Estimated by a model fitted to DFT

Task: estimate the ML-predicted r²SCAN+rVV10 result for a hexagonal LaCu2(10-11)/hexagonal ScTe(10-10) stack.
Answer: work of separation 0.83 J/m²

Task: estimate the ML-predicted r²SCAN+rVV10 result for C2/c Ta6S(001) on F-43m ZrCoBi(110) (remark: this method failed a lab check: work of separation).
Answer: work of separation 3.17 J/m²

Q: What does ML-predicted r²SCAN+rVV10 give for an Ir(111) coating on V2O5(001) (remark: this method failed a lab check: a work of adhesion's change between two substrates)?
A: The work of separation is 0.96 J/m².

Q: What does ML-predicted r²SCAN+rVV10 give for a hexagonal VB2(10-12)/hexagonal Hf(10-10) stack?
A: The work of separation is 5.23 J/m².

Q: What does ML-predicted r²SCAN+rVV10 give for a tetragonal Mo5Si3(101)/wurtzite-derived Zn2PN3(100) stack (remark: this method failed a lab check: work of separation)?
A: The work of separation is 2.32 J/m².

Task: estimate the ML-predicted r²SCAN+rVV10 result for P-4m2 AlInAs2(112) [zincblende (110)] on I4/mmm Na2HgO2(001).
Answer: work of separation 0.37 J/m²

Task: estimate the ML-predicted r²SCAN+rVV10 result for a C15 HfMo2(111)/cubic CeO2(110) stack (remark: this method failed a lab check: work of separation).
Answer: work of separation 2.6 J/m²

Q: What does ML-predicted r²SCAN+rVV10 give for a Cu3Au(111) coating on Mo-terminated Mo3Si(001) (remark: this method has passed no lab check, and failed one on pairs that react)?
A: The work of separation is 3.27 J/m².

Q: What does ML-predicted r²SCAN+rVV10 give for a tetragonal TiSb2(101)/rhombohedral RbDyO2(0001) stack (remark: this method failed a lab check: work of separation)?
A: The work of separation is 0.32 J/m².

Task: estimate the ML-predicted r²SCAN+rVV10 result for a L12 ScRh3(110)/fcc Al(111) stack.
Answer: work of separation 4.95 J/m²

Q: What does ML-predicted r²SCAN+rVV10 give for a body-centered tetragonal In(101)/β-W(110) stack?
A: The work of separation is 3.2 J/m².

Task: estimate the ML-predicted r²SCAN+rVV10 result for a hcp Lu(0001)/tetragonal TiAlN2(001) [rock salt (100)] stack.
Answer: work of separation 2.62 J/m²

Task: estimate the ML-predicted r²SCAN+rVV10 result for a Zr(0001) coating on Co-terminated CoSi(111) (remark: this method has passed no lab check, and failed one on pairs that react).
Answer: work of separation 4.25 J/m²

Task: estimate the ML-predicted r²SCAN+rVV10 result for a body-centered tetragonal In(001)/orthorhombic As2SO6(001) stack (remark: this method failed a lab check: work of separation).
Answer: work of separation 0.32 J/m²

Task: estimate the ML-predicted r²SCAN+rVV10 result for a MAX-phase Ti2GaN(10-10)/cubic BaZrO3(110) stack (remark: this method failed a lab check: work of separation).
Answer: work of separation 1.22 J/m²

Task: estimate the ML-predicted r²SCAN+rVV10 result for a cubic SrPd2(110)/rock-salt ErAs(100) stack.
Answer: work of separation 1.86 J/m²